Q: What does ML-r²SCAN give for Ga2Pd3Mg2 (space group #166)?
A: The maximum plasma frequency is 6.42 eV.

Q: What does ML-r²SCAN give for ScNb2GeC (space group Pmn21)?
A: The electronic density of states at the Fermi level N(E_F) is 0.408 per eV per atom.

Task: estimate the ML-r²SCAN result for La4ScPd3 (space group P4/mmm).
Answer: position of the lowest plasmon resonance 10.7 eV

Task: estimate the ML-r²SCAN result for MoTa2Hf3 (space group #150).
Answer: molecular-field ordering temperature 73 K